# Estimates from a network trained on simulations for possibly hypothetical materials (not first-principles results)

Ca3Au2Si3 (Cmcm)
functional: ML-r²SCAN
bulk modulus: 69 GPa

orthorhombic Ru<sub>2</sub>IrNi<sub>30</sub>ScSr<sub>2</sub> (#44)
functional: ML-r²SCAN
bulk modulus: 168 GPa

tetragonal Au<sub>7</sub>Ni<sub>3</sub> (#123)
functional: ML-GGA-PBEsol
bulk modulus: 183 GPa

tetragonal Pt<sub>5</sub>Hf<sub>2</sub>La<sub>3</sub> (#139)
functional: ML-r²SCAN
bulk modulus: 105 GPa

monoclinic CrAl<sub>10</sub>Nb<sub>7</sub>Hf<sub>2</sub> (#5)
functional: ML-r²SCAN
bulk modulus: 144 GPa

monoclinic ZrGa<sub>2</sub>F<sub>6</sub> (#12)
functional: ML-r2SCAN+rVV10
bulk modulus: 20.5 GPa

tetragonal TiSnBe<sub>2</sub>N<sub>4</sub> (#121)
functional: ML-r²SCAN
bulk modulus: 178 GPa

triclinic Fe<sub>8</sub>B<sub>15</sub>C (#1)
functional: ML-r²SCAN
bulk modulus: 284 GPa

tetragonal BeLi<sub>2</sub>SiS<sub>4</sub> (#121)
functional: ML-r2SCAN+rVV10
bulk modulus: 60 GPa

hexagonal Re<sub>3</sub>Hf<sub>4</sub> (#191)
functional: ML-r²SCAN
bulk modulus: 195 GPa

orthorhombic Ga<sub>3</sub>Sr<sub>6</sub>Li<sub>2</sub>NaTe<sub>12</sub> (#31)
functional: ML-r2SCAN+rVV10
bulk modulus: 31.0 GPa

FeTi3Si2 (Pmc21)
functional: ML-r²SCAN
bulk modulus: 150 GPa